Machine-learning estimates, not calculations

ML-predicted hybrid DFT (HSE06) gives C on O's site next to Fe on Hf's site in HfO2 (space group Pca21) an E_bind (> 0 is attractive) for C_O^{6+} + Fe_Hf^{-} ⇌ (C_O–Fe_Hf)^{5+} of 1.95 eV.

ML-estimated hybrid DFT (HSE06) predicts that the complex formed by a Ga-on-In substitution and a Cl-on-O substitution in bixbyite indium sesquioxide (space group Ia-3, No. 206) has an E_bind (> 0 is attractive) for Fermi energy at the conduction band edge of 0.41 eV.

ML-predicted hybrid DFT (HSE06) predicts that the complex formed by a vanadium interstitial and an O interstitial in elemental silicon has an E_bind (> 0 is attractive) for O_i^{0} + vanadium_i^{+} ⇌ (O_i–vanadium_i)^{+} of 0.79 eV.

ML-hybrid DFT (HSE06) predicts that the complex formed by a W-on-Al substitution and a Li-on-Al substitution in alpha-aluminium oxide (remark: shallow levels aren't counted) has a (+/0) level relative to the valence band maximum of 3.41 eV.

estimated hybrid DFT (HSE06) gives the complex formed by a Na interstitial and an Al-on-Si substitution in hafnon (hafnium orthosilicate) an E_bind (> 0 is attractive) for neutral pair from neutral constituents of 6.76 eV.

estimated hybrid DFT (HSE06) predicts that Si on Ga's site next to interstitial C in zinc-blende GaAs (space group F-43m) (remark: shallow levels aren't counted) has a (+/0) level relative to the valence band maximum of 0.68 eV.

estimated hybrid DFT (HSE06) predicts that the complex formed by a Zn-on-La substitution and a Sb-on-La substitution in A-lanthanum(III) oxide has an E_bind (> 0 is attractive) for Fermi energy at mid-gap of 0.7 eV.

surrogate hybrid DFT (HSE06) gives the complex formed by a La-on-Al substitution and a Ga-on-As substitution in aluminium arsenide an E_bind (> 0 is attractive) for neutral pair from neutral constituents of 0.42 eV.

ML-estimated DFT (r2SCAN) gives interstitial F diffusion in titania (space group P42/mnm, No. 136) (rutile, 1- charge state) a migration barrier of 0.36 eV.

ML-estimated hybrid DFT (HSE06) gives the complex formed by a vacancy on the Si sublattice and a La-on-Zr substitution in zircon-type ZrSiO4 (remark: shallow levels aren't counted) a (+/0) level relative to the valence band maximum of 0.51 eV.

ML-predicted hybrid DFT (HSE06) predicts that Al on Zr's site next to interstitial N in monoclinic ZrO2 (space group P21/c) has an E_bind (> 0 is attractive) for Al_Zr^{-} + N_i^{2+} ⇌ (Al_Zr–N_i)^{+} of 1.8 eV.

ML-estimated hybrid DFT (HSE06) gives interstitial Cu next to interstitial Li in diamond-cubic Ge (space group Fd-3m) an E_bind (> 0 is attractive) for Cu_i^{+} + Li_i^{+} ⇌ (Cu_i–Li_i)^{2+} of -0.13 eV.

ML-estimated hybrid DFT (HSE06) predicts that the complex formed by a C self-interstitial and a Zn-on-C substitution in 4H-carborundum (space group P63mc, No. 186) has an E_bind (> 0 is attractive) for Zn_C^{2-} + C_i^{0} ⇌ (Zn_C–C_i)^{2-} of 1.11 eV.

ML-predicted hybrid DFT (HSE06) predicts that the complex formed by a F interstitial and a Si-on-Zn substitution in zinc(II) selenide (remark: shallow levels aren't counted) has a (+/-) level relative to the valence band maximum of 2.33 eV.

surrogate DFT (r2SCAN) predicts that interstitial Pd diffusion in lithium metatantalate (space group R3c, No. 161) (rhombohedral, 2+ charge state) has a migration barrier of 1.68 eV.

estimated hybrid DFT (HSE06) gives the complex formed by a Sc-on-Hf substitution and a Re-on-Zr substitution in hafnium zirconate (space group Pc, No. 7) (ordered arrangement of the alloy atoms) (remark: shallow levels aren't counted) a (-/2-) level relative to the valence band maximum of 4.69 eV.

surrogate hybrid DFT (HSE06) gives B on C's site next to Co on C's site in C (space group Fd-3m) (remark: shallow levels aren't counted) a (-/2-) level relative to the valence band maximum of 4.94 eV.

ML-predicted hybrid DFT (HSE06) predicts that the complex formed by a Cr interstitial and a Ti-on-Ga substitution in gallium(III) nitride (remark: shallow levels aren't counted) has a (3+/2+) level relative to the valence band maximum of 1.03 eV.

estimated hybrid DFT (HSE06) gives the complex formed by a Be interstitial and a vacancy on the O sublattice in bixbyite yttrium(III) oxide (remark: shallow levels aren't counted) a (2+/0) level relative to the valence band maximum of 4.59 eV.

estimated DFT (r2SCAN) predicts that interstitial vanadium diffusion in gallia (space group C2/m, No. 12) (β-phase, 2+ charge state) has a migration barrier of 0.94 eV.

ML-hybrid DFT (HSE06) predicts that As on Ge's site next to Te on O's site in α-quartz GeO2 (space group P3121) has an E_bind (> 0 is attractive) for neutral pair from neutral constituents of 1.17 eV.

estimated DFT (r2SCAN) gives interstitial N diffusion in dicopper oxide (space group Pn-3m, No. 224) (cuprite, 1- charge state) a migration barrier of 1.03 eV.

ML-predicted DFT (r2SCAN) gives interstitial Ni diffusion in gallium(III) phosphide (2+ charge state) a migration barrier of 0.85 eV.

ML-predicted hybrid DFT (HSE06) gives P on S's site next to Y on Mo's site in 2H-MoS2 (space group P63/mmc) (remark: shallow levels aren't counted) a (2-/3-) level's depth below the conduction band minimum of 0.31 eV.